Machine-learning estimates, not calculations

the rhombohedral Bi (0001)/tetragonal Zr5Te4 (110) interface was studied in estimated r2SCAN+rVV10, where its work of separation equals 0.52 J/m². Within estimated r2SCAN+rVV10, the A15 W (110)/tetragonal Ba2HfS4 (110) interface (remark: this method failed a lab check: work of separation) is found to have a work of separation of 2.06 J/m². the face-centered cubic Rh (110)/WC-type ZrTe (11-20) interface was studied in estimated r2SCAN+rVV10, where its work of separation equals 3.54 J/m². the tetragonal MgH2 (100)/P-AuBr (001) interface was studied in estimated r2SCAN+rVV10, where its work of separation equals 0.13 J/m². the cubic PtSn2 (110)/tetragonal CuInS2 (110) interface was studied in estimated r2SCAN+rVV10 (remark: this method failed a lab check: work of separation), where its work of separation equals 0.73 J/m². I4/mcm Ba3SiO5(112) on Pnma Ca2Si(011) was studied in estimated r2SCAN+rVV10, where its work of separation equals 1.6 J/m². the body-centered cubic Ta (110)/cubic Laves phase LuIr2 (111) interface was studied in estimated r2SCAN+rVV10, where its work of separation equals 5.45 J/m². the hexagonal Be (0001)/trigonal Sb2Te (0001) interface was studied in estimated r2SCAN+rVV10, where its work of separation equals 0.68 J/m². Within estimated r2SCAN+rVV10, the face-centered cubic Al (111)/hexagonal Nb5N6 (0001) interface is found to have a work of separation of 1.89 J/m². Within estimated r2SCAN+rVV10, the cubic BaMoO3 (100)/orthorhombic CaZrO3 (010) interface (remark: this method failed a lab check: work of separation) is found to have a work of separation of 2.69 J/m². the tetragonal MoO2 (101)/cubic LaPt2 (111) interface was studied in estimated r2SCAN+rVV10, where its work of separation equals 2.84 J/m². the orthorhombic Fe3Al2Si4 (001)/body-centered cubic Li (100) interface was studied in estimated r2SCAN+rVV10, where its work of separation equals 2.3 J/m². the tetragonal WSi2 (001)/hexagonal NbSi2 (10-10) interface was studied in estimated r2SCAN+rVV10, where its work of separation equals 3.41 J/m². R-3m LiCoO2(10-14) on P-42m AgIn5Se8(001) was studied in estimated r2SCAN+rVV10, where its work of separation equals 0.54 J/m². Within estimated r2SCAN+rVV10, I-4 ZnGa2Se4(100) on I-42d ZnGeP2(100) is found to have a work of separation of 1.51 J/m². the Rh (001)/MnP-type IrSi (011) interface was studied in estimated r2SCAN+rVV10 (remark: this method has passed no lab check, and failed one on pairs that react), where its work of separation equals 4.23 J/m². Within estimated r2SCAN+rVV10, the tetragonal Ba2SnO4 (001)/trigonal Mg3Nb6O11 (10-10) interface is found to have a work of separation of 1.16 J/m². Within estimated r2SCAN+rVV10, the hexagonal Co (0001)/NaCl-type HgPo (100) interface is found to have a work of separation of 2.07 J/m². Within estimated r2SCAN+rVV10, the orthorhombic MoO3 (100)/orthorhombic HfGeTe4 (010) interface is found to have a work of separation of 0.23 J/m². Within estimated r2SCAN+rVV10, the cubic ScPt (110)/half-Heusler YPtSb (110) interface (remark: this method failed a lab check: work of separation) is found to have a work of separation of 2.3 J/m². Within estimated r2SCAN+rVV10, the Ce (001)/cubic perovskite-type SrVO3 (110) interface (remark: this method has passed no lab check, and failed one on pairs that react) is found to have a work of separation of 2.75 J/m². Within estimated r2SCAN+rVV10, Pm-3m LaCd(110) on C2/m TiO(20-1) is found to have a work of separation of 1.77 J/m². I-4 Ni3P(101) on R-3m PtCoO2(01-12) was studied in estimated r2SCAN+rVV10, where its work of separation equals 2.1 J/m². the Sr (001)/rock salt-type TaC (001) interface was studied in estimated r2SCAN+rVV10 (remark: this method has passed no lab check, and failed one on pairs that react), where its work of separation equals 1.38 J/m².